Estimated by a model fitted to DFT

Q: What does ML-estimated r²SCAN+rVV10 give for the cubic Ir (110)/cubic YZn (100) interface?
A: The work of separation is 4.83 J m-2.

Task: estimate the ML-estimated r²SCAN+rVV10 result for the orthorhombic MgTi2O5 (110)/orthorhombic GeAsSe (001) interface.
Answer: work of separation 0.35 J m-2

Q: What does ML-estimated r²SCAN+rVV10 give for the cubic ZrB12 (111)/cubic YMg (100) interface?
A: The work of separation is 4.41 J m-2.

Q: What does ML-estimated r²SCAN+rVV10 give for the bcc W (110)/cubic HoTl (100) interface?
A: The work of separation is 3.52 J m-2.